At the ML-r2SCAN+rVV10 level, a cubic Li2Se (111)/rhombohedral Fe2O3 (0001) stack (remark: this method failed a lab check) shows an interface separation energy of 1.52 J/m2. At the ML-r2SCAN with HSE06 band edges level, a Li dopant on a Mg site (Li_Mg) in tetragonal Ag2MgGeS4 (I-4) (remark: further charges may be stable) shows a trap level Et − Ev (0/-) of 0.32 eV. According to ML-r2SCAN+rVV10 with HSE06 band edges, a Bi (0001)/ScN (001) stack has a Schottky barrier height for electrons of 0.30 eV. At the ML-DFT-r2SCAN level, Sn solute in Ta at 650 K shows an intergranular segregation free energy of -0.44 eV. According to ML-r2SCAN+rVV10 with HSE06 band edges, orthorhombic Si2N2O (110) on a tetragonal ZrO2 (101) substrate has a valence band lineup (Si2N2O measured from ZrO2) of 1.43 eV. At the ML-r2SCAN+rVV10 level, orthorhombic Mg2HgS3 (Cmc2_1) shows a predicted electronic band gap of 2.38 eV. At the ML-r2SCAN with HSE06 band edges level, the TaNi2Ga–AlGaN2 (0001) interface (remark: this method failed a lab check) shows a Schottky barrier height for electrons of 1.33 eV. According to ML-DFT-r2SCAN, the (101) surface plane of orthorhombic FrGaSCl2 (Immm) has a surface energy γ of 0.11 J/m2. According to ML-r2SCAN, quasi-harmonic to first order, trigonal ZrV2Co2CuInSn2 (P3m1) has a direction-averaged linear expansion coefficient αL(300 K) computed with the r2SCAN functional of 9.6 ×10⁻⁶ K⁻¹. According to ML-DFT-r2SCAN, one uranium and one molybdenum atom with their lattice sites swapped in monoclinic UMo5O16 (P2) (charge: 0) has a formation energy of a close antisite pair of 0.88 eV. At the ML-DFT-r2SCAN level, rhombohedral Cs2CdZn3F12 (R-3m) shows a bulk elastic modulus of 58 GPa. At the ML-DFT-r2SCAN level, the (110) surface of Sr4Al6CdBi4SeO21 (I-43m) shows an ionization potential of 4.95 eV. According to ML-r2SCAN+rVV10, tetragonal Ba2NiBi5 (I4mm) has a shear modulus G of 13.0 GPa. According to ML-r2SCAN+rVV10, a tetragonal Ta2Ni (110)/orthorhombic Zn2SnO4 (010) [spinel (110)] stack (remark: this method failed a lab check) has an interface separation energy of 4.76 J/m2. According to ML-r2SCAN+rVV10, triclinic Mo2TeS7 (P-1) has a formation energy per atom of -0.51 eV/atom. At the ML-RPBE level, the (100) surface plane of tetragonal ThPd2Bi2 (P4/nmm) shows a RPBE adsorption energy of O of -1.64 eV. According to ML-DFT-r2SCAN, tetragonal GaMgO4 (I4_1md) has a predicted electronic band gap of 0.17 eV. According to ML-HSE06 with spin-orbit coupling where it matters, averaged at 300 K, over all directions, hexagonal Mg2SeS (P6_3mc) has a ⟨mh*⟩ (HSE06) of 1.48 m_0. According to ML-DFT-r2SCAN, the neutral Cu vacancy (V_Cu) in orthorhombic Cu5AgAu4 (Pmmm) (copper chemical potential at its upper limit) has a formation enthalpy of 0.43 eV. According to ML-DFT-r2SCAN, monoclinic Ni6Mn2Al (C2/m) has a formation energy per atom of -0.25 eV/atom. At the ML-DFT-r2SCAN level, a dilute Mo solute in Fe (P63/mmc) shows a solution energy relative to the elemental solute of 0.32 eV. At the ML-DFT-r2SCAN level, orthorhombic Sn3SbTe2 (Pnma) (remark: without LO-TO splitting) shows an ω_max(Γ) of 146 cm⁻¹. According to an ML model of a dielectric-dependent hybrid + spin-orbit coupling, the NaSbO3/Pb0.5Sr0.5ZrO3 interface (substrate: Sr0.5Pb0.5Hf0.25Sn0.75O3(001)) (remark: this method failed a lab check) has a valence band lineup (NaSbO3 measured from Sr0.5Pb0.5ZrO3) of -1.34 eV. According to ML-HSE06 + spin-orbit coupling, the Al0.6875In0.3125P0.625Sb0.375/Ga0.3125Al0.6875As interface (substrate: GaAs(110)) (remark: this method failed a lab check) has a valence band lineup (Al0.6875In0.3125P0.625Sb0.375 measured from Al0.6875Ga0.3125As) of 0.58 eV.